{"compound": "cubic AuZn (100)/orthorhombic Te2SO7 (010) interface", "method": "ML-r2SCAN+rVV10 with HSE06 band edges", "remark": "this method failed a lab check", "E_c − E_F at the interface [eV]": 0.9}
{"compound": "hexagonal Hf3Al3C5 (0001)/monoclinic BiVO4 (110) interface", "method": "ML-r2SCAN+rVV10 with HSE06 band edges", "remark": "this method failed a lab check", "E_c − E_F at the interface [eV]": 0.3}
{"compound": "fcc Ag (111)/orthorhombic Sr2PdO3 (001) interface", "method": "ML-r2SCAN+rVV10 with HSE06 band edges", "remark": "this method failed a lab check", "E_c − E_F at the interface [eV]": 0.7}
{"compound": "cubic ScPd3 (111)/monoclinic V2O5 (001) interface", "method": "ML-r2SCAN+rVV10 with HSE06 band edges", "remark": "this method failed a lab check", "E_c − E_F at the interface [eV]": 0.3}
{"compound": "C15 YNi2 (111)/trigonal HfS2 (0001) interface", "method": "ML-r2SCAN+rVV10 with HSE06 band edges", "remark": "this method failed a lab check", "E_c − E_F at the interface [eV]": 0.2}
{"compound": "CsCl-type TmTl (100)/SiO2 (110) [I-42d] interface", "method": "ML-r2SCAN+rVV10 with HSE06 band edges", "remark": "this method failed a lab check; 4f levels left out", "E_c − E_F at the interface [eV]": 2.0}
{"compound": "tetragonal TiAlN2 (110) [rock salt (100)]/cubic MgS (100) interface", "method": "ML-r2SCAN+rVV10 with HSE06 band edges", "remark": "this method failed a lab check", "E_c − E_F at the interface [eV]": 0.7}
{"compound": "I-4 Ni3P(101) on P21/c HfO2(10-1)", "method": "ML-r2SCAN+rVV10 with HSE06 band edges", "remark": "this method failed a lab check", "E_c − E_F at the interface [eV]": 2.3}
{"compound": "Fm-3m Al(111) on P42/mnm GeO2(100)", "method": "ML-r2SCAN+rVV10 with HSE06 band edges", "remark": "this method failed a lab check", "E_c − E_F at the interface [eV]": -0.1}
{"compound": "orthorhombic Ir3Si4 (100)/tetragonal AgLaOS (001) interface", "method": "ML-r2SCAN+rVV10 with HSE06 band edges", "remark": "this method failed a lab check", "E_c − E_F at the interface [eV]": 1.1}
{"compound": "hexagonal ZrNi3 (10-11)/tetragonal ZnF2 (110) interface", "method": "ML-r2SCAN+rVV10 with HSE06 band edges", "remark": "this method failed a lab check", "E_c − E_F at the interface [eV]": 1.2}
{"compound": "cubic Fe (100)/tetragonal CuGaSe2 (101) interface", "method": "ML-r2SCAN+rVV10 with HSE06 band edges", "remark": "this method failed a lab check", "E_c − E_F at the interface [eV]": 0.6}
{"compound": "Fm-3m NdTe(100) on Cmc21 Bi2GeO5(110)", "method": "ML-r2SCAN+rVV10 with HSE06 band edges", "remark": "this method failed a lab check; 4f levels left out", "E_c − E_F at the interface [eV]": 0.0}
{"compound": "P63/mmc Ti2InN(10-10) on P3121 Te(10-10)", "method": "ML-r2SCAN+rVV10 with HSE06 band edges", "remark": "this method failed a lab check", "E_c − E_F at the interface [eV]": 0.4}
{"compound": "monoclinic NbSb2 (20-1)/trigonal La2O2S (0001) interface", "method": "ML-r2SCAN+rVV10 with HSE06 band edges", "remark": "this method failed a lab check", "E_c − E_F at the interface [eV]": 1.8}
{"compound": "orthorhombic Mo2C (101)/cubic Na2Se (111) interface", "method": "ML-r2SCAN+rVV10 with HSE06 band edges", "remark": "this method failed a lab check", "E_c − E_F at the interface [eV]": 0.1}
{"compound": "orthorhombic V3B4 (001)/tetragonal Ga2AsP (100) [zincblende (110)] interface", "method": "ML-r2SCAN+rVV10 with HSE06 band edges", "remark": "this method failed a lab check", "E_c − E_F at the interface [eV]": 1.1}
{"compound": "Pm-3m LuPd(100) on P63/mmc BN(0001)", "method": "ML-r2SCAN+rVV10 with HSE06 band edges", "remark": "this method failed a lab check", "E_c − E_F at the interface [eV]": 1.6}
{"compound": "Fm-3m Ag(111) on Fm-3m KH(100)", "method": "ML-r2SCAN+rVV10 with HSE06 band edges", "remark": "this method failed a lab check", "E_c − E_F at the interface [eV]": 1.5}
{"compound": "rhombohedral Bi4Se3 (0001)/cubic InP (110) interface", "method": "ML-r2SCAN+rVV10 with HSE06 band edges", "remark": "this method failed a lab check", "E_c − E_F at the interface [eV]": 0.6}
{"compound": "rhombohedral Ni3S2 (21-31)/tetragonal Cu2ZnGeSe4 (103) interface", "method": "ML-r2SCAN+rVV10 with HSE06 band edges", "remark": "this method failed a lab check", "E_c − E_F at the interface [eV]": 0.3}
{"compound": "trigonal IrGe4 (10-11)/cubic Mg2Sn (110) interface", "method": "ML-r2SCAN+rVV10 with HSE06 band edges", "remark": "this method failed a lab check", "E_c − E_F at the interface [eV]": 0.1}
{"compound": "L12 NbIr3 (110)/orthorhombic ZrGeTe4 (010) interface", "method": "ML-r2SCAN+rVV10 with HSE06 band edges", "remark": "this method failed a lab check", "E_c − E_F at the interface [eV]": 0.3}
{"compound": "orthorhombic Ag3Sn (001)/orthorhombic SiSe2 (100) interface", "method": "ML-r2SCAN+rVV10 with HSE06 band edges", "remark": "this method failed a lab check", "E_c − E_F at the interface [eV]": 0.4}
{"compound": "CrB-type TaB (010)/rhombohedral MoS2 (0001) interface", "method": "ML-r2SCAN+rVV10 with HSE06 band edges", "remark": "this method failed a lab check", "E_c − E_F at the interface [eV]": 0.6}
{"compound": "hcp Er (0001)/trigonal Er2O2Se (01-11) interface", "method": "ML-r2SCAN+rVV10 with HSE06 band edges", "remark": "this method failed a lab check; 4f levels left out", "E_c − E_F at the interface [eV]": 0.5}
{"compound": "cubic Mo3Ge (111)/cubic SrCl2 (111) interface", "method": "ML-r2SCAN+rVV10 with HSE06 band edges", "remark": "this method failed a lab check", "E_c − E_F at the interface [eV]": 2.0}
{"compound": "P3121 IrGe4(0001) on Pna21 LiB3O5(100)", "method": "ML-r2SCAN+rVV10 with HSE06 band edges", "remark": "this method failed a lab check", "E_c − E_F at the interface [eV]": 3.2}
{"compound": "monoclinic Pd7Se2 (001)/tetragonal CdGeAs2 (110) interface", "method": "ML-r2SCAN+rVV10 with HSE06 band edges", "remark": "this method failed a lab check", "E_c − E_F at the interface [eV]": 0.1}
{"compound": "cubic YP (100)/antifluorite Li2O (111) interface", "method": "ML-r2SCAN+rVV10 with HSE06 band edges", "remark": "this method failed a lab check", "E_c − E_F at the interface [eV]": 3.9}
{"compound": "cubic NiAl (110)/orthorhombic RuGa2 (010) interface", "method": "ML-r2SCAN+rVV10 with HSE06 band edges", "remark": "this method failed a lab check", "E_c − E_F at the interface [eV]": 0.7}
{"compound": "cubic YSb (100)/cubic GeTe (100) interface", "method": "ML-r2SCAN+rVV10 with HSE06 band edges", "remark": "this method failed a lab check", "E_c − E_F at the interface [eV]": 0.4}